Ag(100)/NiSi₃P₄(100) contact by ML-r²SCAN+rVV10 with HSE06 band edges (remark: this method failed a lab check) => Schottky barrier Φ_n 0.6 eV
LiPb(101̄1)/BaSe(100) contact by ML-r²SCAN+rVV10 with HSE06 band edges (remark: this method failed a lab check) => Schottky barrier Φ_n 0.4 eV
Ti₃AlN(100)/RbLaSe₂(101̄4) contact, fit 2 by ML-r²SCAN+rVV10 with HSE06 band edges (remark: this method failed a lab check) => Schottky barrier Φ_n 0.5 eV
Pt₃Ge(112)/TiCoSb(110) contact by ML-r²SCAN+rVV10 with HSE06 band edges (remark: this method failed a lab check) => Schottky barrier Φ_n 0.7 eV
Cmcm BaPd(010) on R-3m KLaS2(0001) by ML-r²SCAN+rVV10 with HSE06 band edges (remark: this method failed a lab check) => Schottky barrier Φ_n 0.3 eV
R-3m Bi(01-15) on P-3m1 MgAl2C2(10-11) by ML-r²SCAN+rVV10 with HSE06 band edges (remark: this method failed a lab check) => Schottky barrier Φ_n 2.0 eV
LaGa₂(0001)/BaAgP(0001) contact by ML-r²SCAN+rVV10 with HSE06 band edges (remark: this method failed a lab check) => Schottky barrier Φ_n 0.7 eV
PtCoO₂(011̄2)/AuBr(001) contact by ML-r²SCAN+rVV10 with HSE06 band edges (remark: this method failed a lab check) => Schottky barrier Φ_n 1.4 eV
LaRh(111)/ScAlN₂(010) [wurtzite (10-10)] contact by ML-r²SCAN+rVV10 with HSE06 band edges (remark: this method failed a lab check) => Schottky barrier Φ_n 2.0 eV
P63/mmc Ti2AlC(0001) on Pa-3 RuTe2(111) by ML-r²SCAN+rVV10 with HSE06 band edges (remark: this method failed a lab check) => Schottky barrier Φ_n -0.4 eV
P213 CoSi(100) on P63/mmc InGaO3(0001) by ML-r²SCAN+rVV10 with HSE06 band edges (remark: this method failed a lab check) => Schottky barrier Φ_n -0.1 eV
LaS(100)/K₂Te(110) contact by ML-r²SCAN+rVV10 with HSE06 band edges (remark: this method failed a lab check) => Schottky barrier Φ_n 0.3 eV
LaRh(001)/t-HfO₂(100) contact, fit 2 by ML-r²SCAN+rVV10 with HSE06 band edges (remark: this method failed a lab check) => Schottky barrier Φ_n 2.1 eV
Au(111)/Te₃SeO₈(001) contact by ML-r²SCAN+rVV10 with HSE06 band edges (remark: this method failed a lab check) => Schottky barrier Φ_n 1.5 eV
HfW₂(100)/GdGaO₃(100) contact by ML-r²SCAN+rVV10 with HSE06 band edges (remark: this method failed a lab check; 4f levels left out) => Schottky barrier Φ_n 1.7 eV
Fm-3m PtIn2(110) on Cmc21 K2S3(010), fit 3 by ML-r²SCAN+rVV10 with HSE06 band edges (remark: this method failed a lab check) => Schottky barrier Φ_n 0.8 eV
TiTe₂(0001)/SrO(100) contact by ML-r²SCAN+rVV10 with HSE06 band edges (remark: this method failed a lab check) => Schottky barrier Φ_n 3.9 eV
Mo₂C(010)/ScNbS₄(010) (P2/c) contact by ML-r²SCAN+rVV10 with HSE06 band edges (remark: this method failed a lab check) => Schottky barrier Φ_n 0.2 eV
I41md NbAs(103) on F-43m ZrCoBi(100) by ML-r²SCAN+rVV10 with HSE06 band edges (remark: this method failed a lab check) => Schottky barrier Φ_n 0.4 eV
Ni₂Si(100)/SrMg₂Sb₂(0001) contact by ML-r²SCAN+rVV10 with HSE06 band edges (remark: this method failed a lab check) => Schottky barrier Φ_n 0.7 eV
CuSe₂(101)/CuGaSe₂(101) contact by ML-r²SCAN+rVV10 with HSE06 band edges (remark: this method failed a lab check) => Schottky barrier Φ_n 0.9 eV
Sm(0001)/YOF(0001) contact by ML-r²SCAN+rVV10 with HSE06 band edges (remark: this method failed a lab check; 4f levels left out) => Schottky barrier Φ_n 1.3 eV
hexagonal Co(101̄0)/Ba₅Sb₄(100) contact by ML-r²SCAN+rVV10 with HSE06 band edges (remark: this method failed a lab check) => Schottky barrier Φ_n 0.2 eV
Re(101̄0)/FeP₂(010) contact by ML-r²SCAN+rVV10 with HSE06 band edges (remark: this method failed a lab check) => Schottky barrier Φ_n 0.3 eV